{"formula": "CuTi₄C₂S", "sg": "No. 187", "xc": "ML-r2SCAN", "K0 [GPa]": 165}
{"formula": "glassy Co₀.₅₂Fe₀.₂₆B₀.₁₁Ti₀.₁₁", "xc": "ML-r2SCAN", "remark": "a learned potential made the glass; the modulus is about 15% above a fully relaxed glass's", "Young's modulus of elasticity [GPa]": 159}
{"formula": "RbH₂VO₄", "sg": "No. 13", "xc": "ML-r2SCAN", "effective mass of electrons [m0]": 10.5}
{"formula": "Ti₀.₅₂Ta₀.₃₁Pb₀.₁₇O₁.₉₈ glass", "xc": "ML-r2SCAN with HSE06's shift", "remark": "a learned potential made the glass; this method failed a lab check", "estimated optical band gap Eg from the Tauc plot [eV]": 3.96}
{"formula": "Ru4S9", "sg": "C2/c", "case": "(10-2) surface", "xc": "ML-r2SCAN", "E_vac − EF [eV]": 5.10}
{"formula": "Pt₂B(0001) [P6₃/mmc] on zinc aluminate (100) [Fd3̄m]", "xc": "ML-r2SCAN+rVV10", "remark": "this method failed a lab check", "interface separation energy [J/m²]": 1.96}
{"formula": "NiH₂₀C₈BrNO₆", "sg": "No. 2", "xc": "ML-r2SCAN+rVV10", "estimated band gap [eV]": 2.87}
{"formula": "silicon(001) with a cobalt overlayer, with Zn segregated at the interface", "xc": "ML-r2SCAN with HSE06 band edges", "remark": "this method failed a lab check", "φBn [eV]": 0.60}
{"formula": "Te₀.₆₇Nb₀.₂₅Hf₀.₀₈O₂.₁₂ glass", "xc": "ML-r2SCAN+rVV10", "remark": "a learned potential made the glass", "energy of formation [eV per atom]": -1.79}
{"formula": "CrBi3Pd6Pt2Pb2", "sg": "I-42d", "xc": "ML-PBEsol", "modulus of elasticity in shear [GPa]": 25.7}
{"formula": "palladium(II) selenide (001) [P4₂/mbc] on alumina(112̄3) [R3̄c]", "xc": "ML-r2SCAN+rVV10", "remark": "this method failed a lab check", "interface separation energy [J/m²]": 0.98}
{"formula": "Sn₀.₅In₀.₂₈Mg₀.₂₂O₁.₆₄ glass", "xc": "ML-r2SCAN+rVV10", "remark": "a learned potential made the glass", "mass per unit volume [g/cm³]": 6.15}
{"formula": "Ta₄CdO₁₁", "sg": "No. 182", "case": "oxygen vacancy hopping, ion charge: -2, path: the easiest", "xc": "ML-HSE06 on a learned potential's paths", "migration energy [eV]": 0.57}
{"formula": "Ag₂BaSiS₄", "sg": "No. 121", "xc": "ML-r2SCAN+rVV10", "estimated band gap [eV]": 1.31}
{"formula": "InGaSb₂", "sg": "No. 53", "case": "tin atom occupying an indium lattice site", "xc": "ML-r2SCAN with HSE06 band edges", "remark": "further charges may be stable", "(+/0) defect level above the top of the valence band [eV]": 0.41}
{"formula": "NiTiW6", "sg": "P4/mmm", "xc": "ML-r2SCAN", "modulus of elasticity in shear [GPa]": 115}